Estimates, from a fitted model

For each compound: ML-estimated static dielectric constant ε_s; ML-estimated incompressibility [gigapascals]; ML-estimated highest Raman-active frequency [cm^-1]; ML-estimated Debye temperature [K]; ML-estimated T_m [K]
Te<sub>2</sub>Ti<sub>2</sub>CuO<sub>9</sub>: 32.4 71 860 392 1262
lead zirconium titanium oxide PbZr<sub>0.1</sub>Ti<sub>0.9</sub>O<sub>3</sub>: 117 75 771 313 1390
CsNd<sub>3</sub>GeO<sub>7</sub>: 15.8 100 764 346 1990
Sr2Ti(GeO4)2: 20.6 80 895 364 1642
ZnFeBO<sub>4</sub>: 12.5 170 1108 595 1479
calcium niobium oxide CaNb<sub>4</sub>O<sub>11</sub>: 40.7 170 895 452 1807
Sc<sub>8</sub>S<sub>16</sub>Cu<sub>3</sub>Pb: 17.3 79 391 333 1565
Ca<sub>0.8</sub>Sr<sub>0.2</sub>SiO<sub>3</sub>: 8.7 100 1078 565 1736
Ba<sub>2</sub>Mg<sub>0.92</sub>Cu<sub>0.08</sub>WO<sub>6</sub>: 18.2 140 820 421 2216
TiCoNbO6 (space group P21212): 27.9 190 854 594 1791
Tm<sub>2</sub>S<sub>2</sub>Se: 13.3 65 286 251 1952
Ba0.9Sr0.1ZnSO: 14.3 67 596 299 1517
Cl<sub>3</sub>C<sub>3</sub>I<sub>2</sub>Br<sub>2</sub>: 4.76 9 998 128 336
ScFe2TaO6: 21.2 170 765 467 1885
Na<sub>2</sub>CeN<sub>6</sub>O<sub>18</sub> (space group P-3): 5.4 20 1536 268 534
cesium zinc chloride CsZnCl<sub>3</sub>: 6.9 14 317 152 635
NaScTe<sub>2</sub>O<sub>6</sub>: 11.6 43 782 306 1210
Ca<sub>4</sub>YB<sub>3</sub>S<sub>10</sub>: 10.8 49 889 340 1314
SiV<sub>4</sub>O<sub>8</sub>: 12.4 190 888 606 1994
scandium iron fluoride ScFeF<sub>6</sub>: 7.7 16 646 381 1132
zirconium iron fluoride ZrFeF<sub>6</sub>: 6.1 11 643 280 1034
KHSeO<sub>4</sub>: 6.0 22 1633 266 628
Sr3MgNb2PbO10: 59 130 826 423 1903
EuAl<sub>3</sub>B<sub>4</sub>O<sub>12</sub>: 9.9 170 1324 696 1630
samarium bismuth oxide SmBiO<sub>3</sub>: 30.9 80 596 280 1673
Sb3S3P: 48.9 22 447 187 749
HoLuReO5: 17.6 170 788 392 2205
lanthanum cobalt manganese sulfide La<sub>2</sub>CoMnS<sub>6</sub> (space group P2<sub>1</sub>/c): 21.4 69 365 289 1418
GdAlGe2O7: 10.3 140 944 466 1729
Sr4LaBi3O10: 26.6 61 640 285 1529
Cs<sub>6</sub>CuSi<sub>2</sub>F<sub>16</sub>: 5.5 23 755 198 850
Al<sub>4</sub>H<sub>9</sub>N<sub>3</sub>O<sub>6</sub>: 5.4 41 3322 558 988